These calculated values have been blurred a little, so none is exact

We ran approximate DFT-HSE06 on Ba on Hf's site next to W on Hf's site in monoclinic HfO2 [P21/c] and found that its (0/-) thermodynamic transition level above the valence band edge is 3.43 eV. We ran approximate DFT-HSE06 on a Ga–Zn defect pair (Ga(i)–Zn(Ga)) in monoclinic Ga2O3 (remark: at or just beyond a band edge in HSE06) and found that its (2+/0) thermodynamic transition level above the valence band edge is 4.07 eV. We ran approximate DFT-HSE06 on a vacancy–Ti defect pair (V(Si)–Ti(Si)) in 4H-SiC [No. 186] (remark: Ti_Si–v_Si(0) can rearrange into a lower defect; Ti_Si–v_Si can rearrange into a lower defect; v_Si can rearrange into a lower defect) and found that its pairing energy (neutral pair from neutral constituents, isolated defects minus complex) is -0.31 eV. When a vacancy–Mg defect pair (V(Ga)–Mg(Ga)) in cubic GaAs is calculated with approximate DFT-HSE06 (remark: Mg_Ga–v_Ga can rearrange into a lower defect), the (2-/3-) thermodynamic transition level above the valence band edge is 1.11 eV. When vacancy-mediated Si diffusion on the Cd sublattice in zinc-blende CdTe [No. 216] (q = 0) is calculated with approximate DFT-r2SCAN, the 3D migration barrier is 2.16 eV. We ran approximate DFT-HSE06 on a Zn–C defect pair (Zn(Ga)–C(N)) in alpha-GaN and found that its pairing energy (neutral pair from neutral constituents, isolated defects minus complex) is 0.96 eV. We ran approximate DFT-HSE06 on Mn interstitial migration in bixbyite Y2O3 [No. 206] (q = +3, unpaired electrons: 4) (remark: r2SCAN's barrier changed by -0.33 eV from the smaller supercell to the larger, so it may not be converged in the cell's size) and found that its 3D migration barrier is 0.9 eV. When Cr interstitial migration in hexagonal La2O3 [No. 164] (q = +3, unpaired electrons: 3) is calculated with approximate DFT-HSE06 (remark: The lowest form's or the saddle's largest moves, in the smaller cell and then in HSE06, add up to over 0.8 Å, so HSE06's value is less sure), the migration energy barrier Em parallel to the (0 0 1) plane is 1.18 eV. When a vacancy–Ta defect pair (V(O)–Ta(Zr)) in monoclinic ZrO2 [No. 14] is calculated with approximate DFT-HSE06, the pairing energy ((Ta(Zr)–V(O))′ formed from Ta(Zr)× + V(O)′, isolated defects minus complex) is 0.77 eV. We ran approximate DFT-r2SCAN on Cl interstitial migration in tetragonal SrTiO3 [No. 140] (q = +1) and found that its 3D migration barrier is 1.49 eV. When a Ga–C defect pair (Ga(Al)–C(O)) in α-Al2O3 is calculated with approximate DFT-HSE06, the pairing energy ((C(O)–Ga(Al))′ formed from C(O)′ + Ga(Al)×, isolated defects minus complex) is 0.48 eV. When Al on Sc's site next to a vacancy of O in cubic Sc2O3 [Ia-3] is calculated with approximate DFT-HSE06, the (0/-) thermodynamic transition level above the valence band edge is 5.2 eV. When an O–W defect pair (O(i)–W(Hf)) in monoclinic ordered Hf0.5Zr0.5O2 [No. 7] (alloy with ordered site occupancy) is calculated with approximate DFT-HSE06 (remark: W_Hf–O_i(-6) may not be converged; some electrons of W_Hf–O_i(-6) may be the host's own; some electrons of W_Hf(-4) may be the host's own), the pairing energy ((W(Hf)–O(i))′′′′′′ formed from W(Hf)′′′′ + O(i)′′, isolated defects minus complex) is 0.24 eV. We ran approximate DFT-HSE06 on an O–Zr defect pair (O(i)–Zr(In)) in c-In2O3 and found that its pairing energy (neutral pair from neutral constituents, isolated defects minus complex) is 1.45 eV. We ran approximate DFT-HSE06 on a F–Li defect pair (F(i)–Li(Zn)) in monoclinic InGaZnO4 [No. 10] (alloy with ordered site occupancy) (remark: Li_Zn–F_i(0) can rearrange into a lower defect; Li_Zn–F_i can rearrange into a lower defect; F_i can rearrange into a lower defect) and found that its pairing energy (neutral pair from neutral constituents, isolated defects minus complex) is 0.54 eV. When B interstitial migration in zinc-blende AlAs [No. 216] (q = +1) is calculated with approximate DFT-HSE06, the 3D migration barrier is 0.76 eV.